Machine-learning estimates, not calculations

ML-estimated hybrid DFT (HSE06) gives the Be$_\text{Si}$–N$_\text{Si}$ complex in 4H-silicon carbide a binding energy E$_{b}$ (positive if bound) for neutral defects of 2.59 eV. ML-hybrid DFT (HSE06) predicts that the As$_\text{O}$–O$_\text{i}$ complex in monoclinic hafnium oxide [P2$_{1}$/c, No. 14] has a binding energy E$_{b}$ (positive if bound) for As$_\text{O}^{•}$ + O$_\text{i}^{×}$ -> (As$_\text{O}$–O$_\text{i}$)$^{•}$ of 3.67 eV.